Output of a DFT surrogate (not simulated directly)

With ML-r²SCAN with HSE06's shift, we obtain for a-Te18.3Nb9.2In5.2O67.3 (remark: a learned potential made the glass; this method failed a lab check) a predicted Tauc optical gap of 3.71 eV.
With ML-r²SCAN with HSE06's shift, we obtain for amorphous Co78Zr22 oxynitride with 82% N (remark: a learned potential made the glass; this method failed a lab check) a predicted Tauc optical gap of 2.62 eV.
Calculations on a-Zr24.8Sr17.2O40.6N17.4 with ML-r²SCAN with HSE06's shift (remark: a learned potential made the glass; this method failed a lab check) yield a predicted Tauc optical gap of 3.44 eV.
With ML-r²SCAN with HSE06's shift, we obtain for amorphous Te49La30Ti21 oxide (remark: a learned potential made the glass; this method failed a lab check) a predicted Tauc optical gap of 3.78 eV.
Calculations on amorphous Mg/W-doped SnO2 (10 cation % Mg and 10 cation % W) with ML-r²SCAN with HSE06's shift (remark: a learned potential made the glass; this method failed a lab check) yield a predicted Tauc optical gap of 2.95 eV.
Calculations on a-P17.1Mg16.3B6.3O44N16.3 with ML-r²SCAN with HSE06's shift (remark: a learned potential made the glass; this method failed a lab check) yield a predicted Tauc optical gap of 5.71 eV.
With ML-r²SCAN with HSE06's shift, we obtain for a-Al23.7Si11.9La5.3O42.5N16.5 (remark: a learned potential made the glass; this method failed a lab check) a predicted Tauc optical gap of 5.13 eV.
With ML-r²SCAN with HSE06's shift, we obtain for amorphous Sb13Zn4S50Te33 (remark: a learned potential made the glass; this method failed a lab check) a predicted Tauc optical gap of 0.85 eV.
Calculations on a-Zn31.3Zr7.8Sr6.9O53.9 with ML-r²SCAN with HSE06's shift (remark: a learned potential made the glass; this method failed a lab check) yield a predicted Tauc optical gap of 3.22 eV.
With ML-r²SCAN with HSE06's shift, we obtain for amorphous germanium-selenium-sulfur (18 at.% Ge, 31 at.% Se and 51 at.% S) (remark: a learned potential made the glass; this method failed a lab check) a predicted Tauc optical gap of 2.07 eV.
With ML-r²SCAN with HSE06's shift, we obtain for amorphous titanium-selenium (17 at.% Ti and 83 at.% Se) (remark: a learned potential made the glass; this method failed a lab check) a predicted Tauc optical gap of 1.41 eV.
Calculations on amorphous antimony-tellurium-sulfur (27 at.% Sb, 37 at.% Te and 36 at.% S) with ML-r²SCAN with HSE06's shift (remark: a learned potential made the glass; this method failed a lab check) yield a predicted Tauc optical gap of 0.81 eV.